At the ML-r2SCAN level, Ba2WO2N2 (space group P2_1/c) shows a density ρ of 6.8 g/cc. According to ML-r2SCAN, SrAl2TiN4 (space group P3121) has a density ρ of 4.0 g/cc.